Surrogate-model predictions

According to ML-r²SCAN+rVV10, Ag(110) [Fm3̄m] on a Ti₂N(210) [P4₂/mnm] substrate has an interfacial work of separation of 2.47 J/m2.